1. C24H26O6S2 [P-1]: ML-r²SCAN+rVV10 mean electron mass 6.0 m_e
2. BiRh2B2C [Pmm2]: ML-r2SCAN phonon-limited resistivity at 300 K 15.2 μΩ cm
3. NbCuC [R-3m]: ML-r2SCAN predicted band gap 0.00 eV
4. KLi6RuO6 [R-3m], (0001) surface, from the bulk band edges: ML-r2SCAN ionization energy 2.45 eV
5. SrPtS [P6_3/mmc]: ML-r2SCAN energy of formation -1.43 eV/atom
6. amorphous Ta51Ti42Si7 oxide: ML-r²SCAN+rVV10 (remark: a learned potential made the glass) Young's modulus 96 GPa
7. CdZn2S3 [Cmc2_1]: ML-HSE06 predicted band gap 2.92 eV
8. amorphous N81Al12Ta7 oxide: ML-r²SCAN+rVV10 (remark: a learned potential made the glass) Young's modulus 42.1 GPa
9. Y2MgPt2 [Immm], (121) surface: ML-r2SCAN work function 3.41 eV
10. Ba4La9Tb2Sc13 [C2/c]: ML-r2SCAN (remark: 4f levels left out) predicted band gap 0.00 eV
11. a-TaMgOx (Ta:Mg = 76:24): ML-r²SCAN+rVV10 (remark: a learned potential made the glass) formation energy -3.04 eV/atom
12. ML TiS3 in contact with NbC(100): ML-r²SCAN+rVV10 with HSE06 band edges (remark: this method failed a lab check) electron barrier 0.11 eV